ML-DFT-r2SCAN predicts that LaPS [Pnma] has a phonon cutoff frequency of 412 cm-1. ML-DFT-r2SCAN gives Mg4ZnS5 [R3m] a phonon cutoff frequency of 440 cm-1. ML-DFT-r2SCAN gives SrZrHf₂O₇ [C2] a phonon cutoff frequency of 852 cm-1. ML-r2SCAN+U predicts that Cu3(BO3)F3 [I4] has a phonon cutoff frequency of 1340 cm-1. ML-DFT-r2SCAN gives Sr₂CaF₆ [Immm] a phonon cutoff frequency of 419 cm-1. ML-DFT-r2SCAN predicts that Mg₅B₂ [Cmmm] has a phonon cutoff frequency of 727 cm-1. ML-r2SCAN+rVV10 predicts that Ag₂MnGaTe₄ [P6₃/mmc] has a phonon cutoff frequency of 199 cm-1. ML-r2SCAN+rVV10 predicts that MnAsSe₄ [C2/m] has a phonon cutoff frequency of 291 cm-1. ML-DFT-r2SCAN predicts that KHgF₂ [P2₁] has a phonon cutoff frequency of 423 cm-1. ML-r2SCAN+rVV10 gives Al₈BiAs₇ [F-43m] a phonon cutoff frequency of 393 cm-1. ML-DFT-r2SCAN gives praseodymium monosilicide (PrSi) [I4₁/acd] a phonon cutoff frequency of 346 cm-1. ML-DFT-r2SCAN predicts that La₈AlCdGe₁₄Ru₁₄ [Cm] has a phonon cutoff frequency of 317 cm-1. ML-DFT-r2SCAN gives BaSr₃B₆MoO₂₀ [C2] a phonon cutoff frequency of 1484 cm-1. ML-DFT-r2SCAN predicts that YRh₃B₂ [P6/mmm] has a phonon cutoff frequency of 634 cm-1. ML-DFT-r2SCAN gives K2SiF6 [C2/m] a phonon cutoff frequency of 814 cm-1. ML-DFT-r2SCAN predicts that ZnScAlO4 [Imma] has a phonon cutoff frequency of 758 cm-1. ML-r2SCAN+rVV10 predicts that SrEu2MnZn2Br12 [P-1] has a phonon cutoff frequency of 233 cm-1. ML-DFT-r2SCAN predicts that Tb₂SrGe₄O₁₂ [P-1] has a phonon cutoff frequency of 914 cm-1. ML-DFT-r2SCAN predicts that Mg3Hf5N8 [R-3m] has a phonon cutoff frequency of 653 cm-1. ML-DFT-r2SCAN predicts that KScO2 [R-3m] has a phonon cutoff frequency of 609 cm-1. ML-r2SCAN+rVV10 predicts that La₁₀CuAgC₄Br₂₀ [Fdd2] has a phonon cutoff frequency of 1031 cm-1. ML-DFT-r2SCAN gives Ca₂CeBe₂O₆ [P-4] a phonon cutoff frequency of 951 cm-1. ML-DFT-r2SCAN gives LaCu3 [P3m1] a phonon cutoff frequency of 215 cm-1.